Estimates for ideal, clean interfaces

NbGa3(101) on top of NbAs(001) by ML-estimated r²SCAN+rVV10 => work of separation 4.12 J/m²
cubic ZnS(111)B on top of In2Ge2O7(010) by ML-estimated r²SCAN+rVV10 => work of separation 1.51 J/m²
CuGaO2(01-12) on top of SiSe2(110) by ML-estimated r²SCAN+rVV10 => work of separation 0.41 J/m²
Al(111) on top of HfRu(110) by ML-estimated r²SCAN+rVV10 => work of separation 3.38 J/m²
Pd4Se(001) on top of DyH2(110) by ML-estimated r²SCAN+rVV10 => work of separation 3.08 J/m²
NiSb(10-10) on top of Cu3Ge(100) by ML-estimated r²SCAN+rVV10 => work of separation 1.45 J/m²
P6/mmm VB2(10-12) on Cmcm InBr(010) by ML-estimated r²SCAN+rVV10 (remark: this method failed a lab check: work of separation) => work of separation 1.48 J/m²
YbHg(111) on top of V2C(010) by ML-estimated r²SCAN+rVV10 => work of separation 2.54 J/m²
Se(10-10) on top of MgGeP2(110) by ML-estimated r²SCAN+rVV10 => work of separation 0.62 J/m²
LaSb(100) on top of MgTe(10-10) by ML-estimated r²SCAN+rVV10 (remark: this method failed a lab check: work of separation) => work of separation 0.52 J/m²
F-43m GaP(111)B on Fm-3m K2O(111) by ML-estimated r²SCAN+rVV10 => work of separation 1.45 J/m²
Ho(10-10) on top of PrCd(100) by ML-estimated r²SCAN+rVV10 => work of separation 2.32 J/m²
Cmcm CaPtO3(110) on Fd-3m Ca2Nb2O7(110) by ML-estimated r²SCAN+rVV10 => work of separation 1.12 J/m²
F-43m BeSe(110) on Cmcm YBO3(100) by ML-estimated r²SCAN+rVV10 => work of separation 1.15 J/m²
Fd-3m YRh2(110) on P63/mmc Co(10-10) by ML-estimated r²SCAN+rVV10 => work of separation 3.36 J/m²
Mn2Au(001) on top of ZrC(100) by ML-estimated r²SCAN+rVV10 => work of separation 3.56 J/m²
MgF2(101) on top of BeAl2O4(100) by ML-estimated r²SCAN+rVV10 => work of separation 1.62 J/m²
Ag2GeS3(010) on top of InGaN2(010) [wurtzite (10-10)] by ML-estimated r²SCAN+rVV10 => work of separation 1.37 J/m²
Fm-3m LiCl(100) on Cmmm CdUO4(010) by ML-estimated r²SCAN+rVV10 => work of separation 0.45 J/m²
I4/mcm RbN3(001) on P4/nmm SrHBr(001) by ML-estimated r²SCAN+rVV10 => work of separation 0.42 J/m²
Cu2ZnGeTe4(001) on top of Si(100) by ML-estimated r²SCAN+rVV10 => work of separation 1.47 J/m²
ZnGeN2(100) on top of GdVO4(110) by ML-estimated r²SCAN+rVV10 => work of separation 1.03 J/m²
Mo3Te4(01-12) on top of XeF4(10-2) by ML-estimated r²SCAN+rVV10 (remark: this method failed a lab check: work of separation) => work of separation 1 J/m²
Rb2O(110) on top of BiSe2(100) by ML-estimated r²SCAN+rVV10 => work of separation 1.18 J/m²